- TiSi16Rh (space group Cmcm): ML-DFT (r2SCAN) elastic shear modulus 65 GPa